Within ML-DFT-r2SCAN, LaIrAg3 (C2/m) is found to have an enthalpy of formation of -0.25 eV per atom.